Surrogate-model predictions for known or invented materials.

amorphous tantalum lead magnesium oxide (Pb/(Ta+Pb+Mg) = 0.33, Mg/(Ta+Pb+Mg) = 0.2) | ML-r2SCAN+rVV10 (remark: a learned potential made the glass) | energy of formation -2.6 eV per atom
amorphous lithium silicon barium oxide (Si/(Li+Si+Ba) = 0.17, Ba/(Li+Si+Ba) = 0.11) | ML-r2SCAN+rVV10 (remark: a learned potential made the glass) | energy of formation -2.6 eV per atom
a-B<sub>0.868</sub>C<sub>0.132</sub>:H (9 at.% H, density 2.289 g/cm³) | ML-r2SCAN+rVV10 (remark: a learned potential made the glass) | energy of formation 0.2 eV per atom
a-Al-N-H (24 at.% N and 21 at.% H, balance Al, density 2.505 g/cm³) | ML-r2SCAN+rVV10 (remark: a learned potential made the glass) | energy of formation -0.6 eV per atom
Nb-B-Cu metallic glass (16 at.% B and 14 at.% Cu, balance Nb) | ML-r2SCAN (remark: a learned potential made the glass) | energy of formation 0.0 eV per atom
amorphous Zr93La7 oxynitride with 30% N | ML-r2SCAN+rVV10 (remark: a learned potential made the glass) | energy of formation -3.0 eV per atom
a-Bi-B-O (cation ratio Bi:B = 53:47) | ML-r2SCAN+rVV10 (remark: a learned potential made the glass) | energy of formation -1.9 eV per atom
a-S-Ge-Se (37 at.% Ge and 22 at.% Se, balance S) | ML-r2SCAN+rVV10 (remark: a learned potential made the glass) | energy of formation -0.2 eV per atom
amorphous niobium zirconium hafnium oxide (Zr/(Nb+Zr+Hf) = 0.39, Hf/(Nb+Zr+Hf) = 0.09) | ML-r2SCAN+rVV10 (remark: a learned potential made the glass) | energy of formation -3.2 eV per atom
amorphous hafnium silicon zirconium strontium oxide (Si/(Hf+Si+Zr+Sr) = 0.28, Zr/(Hf+Si+Zr+Sr) = 0.17, Sr/(Hf+Si+Zr+Sr) = 0.13) | ML-r2SCAN+rVV10 (remark: a learned potential made the glass) | energy of formation -3.5 eV per atom
a-Te-B-Se (8 at.% B and 4 at.% Se, balance Te) | ML-r2SCAN+rVV10 (remark: a learned potential made the glass) | energy of formation 0.1 eV per atom
a-Nb-B-Fe (42 at.% B and 16 at.% Fe, balance Nb) | ML-r2SCAN (remark: a learned potential made the glass) | energy of formation -0.3 eV per atom